Surrogate-model predictions

Within ML-estimated HSE06, As on O's site next to Ca on Hf's site in monoclinic HfO2 is found to have a binding energy (positive if they attract) (As_O(0) + Ca_Hf(-2) → As_O–Ca_Hf(-2)) of 0.37 eV.